| crystal | space group | case | method | remark | (0/1-) thermodynamic transition level above the valence band edge [eV] |
|---|---|---|---|---|---|
| CdAlSbS | R3m | N_S center | ML-DD-RSH-CAM | further charges may be stable | 0.04 |
| Cu3AgP8 | Pc | Sr on Ag's site | ML-hybrid DFT (HSE06) | further charges may be stable | 1.44 |
| NbOI3 | C2 | Nb_I center | ML-r2SCAN with HSE06 band edges | further charges may be stable | 1.24 |
| hexagonal ScInO3 | P6_3cm | Eu at the Sc position | ML-DD-RSH-CAM | further charges may be stable | 3.93 |